Provenance: each value below was estimated by a machine-learned model emulating the named method, and none was calculated or measured. Some random noise has been added.

The value we adopt for the ML-predicted r2SCAN meta-GGA relaxed interfacial work of separation of the interface between Ir(001) and Na2O(111) (antifluorite structure) containing C at 6.7 atoms per nm² (remark: not checked against measurements) is 0.9 J m⁻².
The Eb (isolated defects minus complex) for neutral pair from neutral constituents for the V_F-Co_Ca associate in fluorite calcium fluoride, according to ML-predicted HSE06 hybrid DFT, is about 0.4 eV.
The ML-predicted r2SCAN meta-GGA result for the interfacial work of separation of the Os(0001)-on-PtCoO2(01-12) (delafossite structure) interface carrying 1.3e15 S atoms per square centimetre (remark: not checked against measurements) is about 0.43 J m⁻².
The entry for the Al–Zr complex (Al$_{i}$–Zr$_{B}$) in zinc-blende BN records the ML-predicted HSE06 hybrid DFT binding energy of the complex (neutral defects, energy cost of separating the pair) as 0.6 eV.
The ML-predicted r2SCAN meta-GGA value of the relaxed interfacial work of separation for AgMg(110) on In2O3(110) (bixbyite structure) with B at 9.0 atoms per nm² where the two meet (remark: not checked against measurements) is 1.1 J m⁻².
The Eb (neutral defects, positive means attraction) obtained with ML-predicted HSE06 hybrid DFT for a pair made of a Zr interstitial and a Zn interstitial in 4H-carborundum is about 1.9 eV.
